{"formula": "Mn4Re4CN", "sg": "P-3m1", "xc": "ML-r²SCAN", "predicted band gap [eV]": 0.00}
{"formula": "LiPt2Bi4", "sg": "R-3m", "xc": "ML-r²SCAN", "predicted band gap [eV]": 0.00}